# Learned estimates of DFT results for known or invented materials (not calculations)

Nb1 O6 Tc1 Tl1 (011) in P21/c
functional: ML-DFT (r2SCAN)
surface energy: 0.58 J/m2

Ca1 O8 Si2 Sr3 (010) in C2/c
functional: ML-DFT (r2SCAN)
surface energy: 1.03 J/m2

Lu1 Mg1 Rb1 Se3 (130) in Cmcm
functional: ML-r2SCAN+rVV10
surface energy: 0.46 J/m2

Cl4 Cs2 Pd1 (100) in P4/mmm
functional: ML-r2SCAN+rVV10
surface energy: 0.23 J/m2